Estimated by a model fitted to DFT

crystal  theory  remark  interfacial work of separation [J/m2]
CoSn(20-21) [P6/mmm] on top of Ta2Ni(101) [I4/mcm]  ML-predicted r2SCAN+rVV10  -  4.2
P6/mmm HfB2(10-11) on Cmcm ScGe(111)  ML-predicted r2SCAN+rVV10  -  2.4
TiN(001) in contact with NaTaO3(010)  ML-predicted r2SCAN+rVV10  this method failed a lab check: a work of adhesion's change between two substrates  1.1
I4/mmm Ba2PbO4(001) on I-42d MgSiAs2(001)  ML-predicted r2SCAN+rVV10  -  1.3
P-3m1 SnS2(0001) on Cmcm CaSO4(100)  ML-predicted r2SCAN+rVV10  -  0.2
MoB2(10-14) [R-3m] on top of GeTe(100) [Fm-3m]  ML-predicted r2SCAN+rVV10  this method failed a lab check: work of separation  1.7
Sn(100) [I4_1/amd] on top of ZrRh3(111) [Pm-3m]  ML-predicted r2SCAN+rVV10  -  3
Im-3m Cs(100) on Pnma CuSbS2(001)  ML-predicted r2SCAN+rVV10  this method failed a lab check: work of separation  1.1